{"formula": "orthorhombic BaB2S4", "sg": "Pcca, #54", "xc": "ML-r2SCAN", "mean lattice thermal conductivity with one isotope of each element at 300 K by the Boltzmann equation in r2SCAN [W/(m K)]": 2.9}